# Approximate values from a learned model

Formula & Symmetry & Method & Reflectivity for light of wavelength 633 nm [%] \\
\hline
La2Zn6Sn3 intermetallic & P-62m & ML-r2SCAN meta-GGA & 62.0 \\
La3Ni3Pt intermetallic & P63/m & ML-r2SCAN meta-GGA & 56.0 \\